| Crystal | Space group | Method | Result |
|---|---|---|---|
| germanium monotelluride | P2_12_12_1 | ML-DFT-HSE06 | optical permittivity ε_opt 19.6 |
| KNaO6Ta2 | R3 | ML-DFT-HSE06 | optical permittivity ε_opt 4.22 |
| Ca3Co2O25Te10 | R3m | ML-DFT-r2SCAN | electronic part of the relative permittivity at the r²SCAN level 4.41 |
| O5Ti2 | Cm | ML-DFT-r2SCAN | electronic part of the relative permittivity at the r²SCAN level 5.44 |
| Bi3Ca3Mn11O30 | I-4m2 | ML-DFT-HSE06 | optical permittivity ε_opt 6.41 |
| AlCr2F3S2 | P1 | ML-DFT-r2SCAN | optical permittivity ε_opt 4.66 |
| AsS | C2/m | ML-DFT-HSE06 | optical permittivity ε_opt 7.38 |
| F5Rb2Rh | Pnma | ML-DFT-r2SCAN | electronic part of the relative permittivity at the r²SCAN level 2.50 |
| AcVO4 | P-3m1 | ML-DFT-r2SCAN | electronic part of the relative permittivity at the r²SCAN level 3.69 |
| Cs7I24Na4RbY4 | C2/m | ML-DFT-r2SCAN | electronic part of the relative permittivity at the r²SCAN level 3.26 |
| Ga2InNa3S3Se3 | Fdd2 | ML-HSE06, on the structure from r2SCAN+rVV10 | high-frequency dielectric constant (HSE06) 4.65 |
| O4Sr3Zn | I4/mmm | ML-DFT-r2SCAN | electronic part of the relative permittivity at the r²SCAN level 3.92 |
| KCr3(SO4)2(OH)6 | R-3m | ML-DFT-HSE06 | optical permittivity ε_opt 2.89 |
| K2BaPuO6 | P21/c | ML-DFT-HSE06 | optical permittivity ε_opt 3.55 |
| Fe2O6SrTi | C2/c | ML-DFT-r2SCAN | optical permittivity ε_opt 4.13 |
| Cs9K3Th6SnSe19 | P-1 | ML-DFT-HSE06 | optical permittivity ε_opt 4.88 |